Values estimated by a neural network for known or invented materials:

compound; space group; system; functional; remark; result
Ca2Sc2Bi2S; I4/mmm; -; ML-r2SCAN+rVV10; -; mass density 5.5 g/cm3
Sn5Ge3O16; C2; -; ML-r²SCAN; -; Young's modulus 145 GPa
BaTeSiGeSe4; R3; -; ML-r2SCAN+SOC; -; α (VB spin splitting) 0.247 eV Å
Ca2MgAs2; Cmc21; -; ML-r2SCAN+SOC; -; SOC-induced conduction-band spin splitting 0 meV
AgAuGa2S4; I-4; -; ML-r²SCAN; -; hole effective mass mh* in the (001) plane 1.1 mₑ
HfGe2; Cmcm; -; ML-r²SCAN; -; average acoustic velocity 3.1 km s⁻¹
Ga2SiSe5; P-1; interstitial Se; ML-HSE; further charges may be stable; donor ionization energy (+/0) 1.7 eV
Ti3Mn2Al2Cu5Pt3; Pmmm; neutral Cu vacancy, Cu-rich; ML-r²SCAN; -; change in net magnetisation 0.0 μ_B
La3Si5Ag6Bi4As6; I-43d; -; ML-r²SCAN; -; vl 3.9 km s⁻¹
Ba4CaTe5; R-3m; at 300 K; ML-r2SCAN+rVV10; -; wavenumber below which vibrational modes carry 90% of the heat current 83 cm-1
TeSO4; P42/m; -; ML-HSE06+D3; -; predicted minimum direct band gap 4.8 eV
Sc4Al4FeIr; P-3m1; -; ML-r²SCAN; -; universal elastic anisotropy (AU) 0.8